Compound & Functional & Remark & Interfacial cleavage energy [J m⁻²] \\
\hline
Mo (110)/rutile-structured ZnF$_2$ (100) interface & ML-r²SCAN+rVV10 & this method failed a lab check & 1.60 \\